ErCu3Mo4O12 (Im-3) | ML-r²SCAN+U | K/μ 2.49
Ca2PtRuGa4 (Amm2) | ML-r2SCAN | K/μ 2.19
Ge14H14Mn2N2O16P2 (P-1) | ML-r²SCAN+rVV10 | K/μ 1.82
Nb2VO5 (P-1) | ML-r²SCAN+U | K/μ 2.18